AgZn₃Al₄Ti₄Sc₃ (#5) was studied in ML-r2SCAN, where its elastic modulus c66 equals 74.5 GPa.
PdMgAu₂O₆ (#14) was studied in ML-r2SCAN, where its elastic modulus c66 equals 68.5 GPa.
MgCd₂N₂ (#15) was studied in ML-r2SCAN, where its elastic modulus c66 equals 38.7 GPa.
Y2Pd2Ag3 (C2/m) was studied in ML-r2SCAN, where its elastic modulus c66 equals 37.2 GPa.
Ru₅Hf₄Ca (#123) was studied in ML-r2SCAN, where its elastic modulus c66 equals 71.5 GPa.
CoNdOS₂ (#12) was studied in ML-r2SCAN, where its elastic modulus c66 equals 66.4 GPa.
Au₄RbCs₄ (#87) was studied in ML-r2SCAN, where its elastic modulus c66 equals 6.2 GPa.
Within ML-r2SCAN, Pd₂Rh₃Ti₄ (#12) is found to have an elastic modulus c66 of 78.3 GPa.
KPSe₂S (#71) was studied in ML-r2SCAN+rVV10, where its elastic modulus c66 equals 5.1 GPa.
Within ML-r2SCAN, Zr2PdPt3Ge4 (P-4m2) is found to have an elastic modulus c66 of 53.2 GPa.
Si₄Ni₁₀Au₇ (#20) was studied in ML-r2SCAN, where its elastic modulus c66 equals 55.4 GPa.
Within ML-r2SCAN+U, Ni₃O₂F₄ (#14) is found to have an elastic modulus c66 of 66.4 GPa.
Within ML-r2SCAN, Ga₂HoSi₂ (#139) is found to have an elastic modulus c66 of 38.1 GPa.
Within ML-r2SCAN, Fe₂CuCsSe₄ (#3) is found to have an elastic modulus c66 of 13.5 GPa.
C₃₀H₂₂Cl₄CuN₈O₄ (#2) was studied in ML-r2SCAN+rVV10, where its elastic modulus c66 equals 7.5 GPa.
Within ML-r2SCAN, InCo₂Sr (#59) is found to have an elastic modulus c66 of 39.7 GPa.
Within ML-r2SCAN, Ra₂Sb₂O₇ (#74) is found to have an elastic modulus c66 of 76.8 GPa.
MgCa₂O₃ (#63) was studied in ML-r2SCAN+rVV10, where its elastic modulus c66 equals 49.0 GPa.
Within ML-r2SCAN+U, TiVO4 (P-1) is found to have an elastic modulus c66 of 79.7 GPa.
Within ML-r2SCAN, AuRhCa₂ (#11) is found to have an elastic modulus c66 of 29.5 GPa.
Within ML-r2SCAN, PtAu5 (P4/mmm) is found to have an elastic modulus c66 of 23.6 GPa.
Zn₂PtSc (#59) was studied in ML-r2SCAN, where its elastic modulus c66 equals 47.7 GPa.
Fe₆Zn₁₀Mn₉P₂₀ (#12) was studied in ML-r2SCAN, where its elastic modulus c66 equals 61.2 GPa.
WCuCa₃O₆ (#15) was studied in ML-r2SCAN, where its elastic modulus c66 equals 44.9 GPa.